Crystal, Space group, Method, Result
ZnCdPt4, P4/mmm, ML-DFT (r2SCAN), spectral width of the indefinite-permittivity range 0.000 eV
Ni3ZnO4, Cm, ML-hybrid DFT (HSE06), double refraction 0.036
Mg2PtAu, Fm-3m, ML-DFT (r2SCAN), reflectance at a wavelength of 633 nm 77.4 %
C6H12Cl4N2F2Sn, P-1, ML-r²SCAN+rVV10 shifted to the HSE06 gap, n(0) 1.65
Co2Ga15Hf3Rh, P4/mmm, ML-DFT (r2SCAN), Young's modulus of elasticity 147 GPa
ZrCo5P3, Pnma, ML-DFT (r2SCAN), density of states at the Fermi energy 0.313 per eV per atom
Br2CuF10HK3, C2, ML-r²SCAN with spin–orbit coupling, linear spin-splitting coefficient of the conduction band 0.0667 eV Å
MnScSe3Tl, Cmcm, ML-r²SCAN+rVV10, cohesion energy 4.27 eV per atom
C28H38Cl2Pb2N2As2PtS2, P-1, ML-r²SCAN+rVV10 shifted to the HSE06 gap, theoretical maximum power conversion efficiency of a 0.5 μm thick solar cell from direct absorption 1.1 %
Co6HfIn5, Cmmm, ML-DFT (r2SCAN), imaginary part of the relative permittivity at 633 nm 20.1
La3IrIn, P21/m, ML-DFT (r2SCAN), mass density 7.88 g cm⁻³
AlCo3Rh3Zn4, Cmcm, ML-DFT (r2SCAN), unscreened plasma energy of the conduction electrons 4.50 eV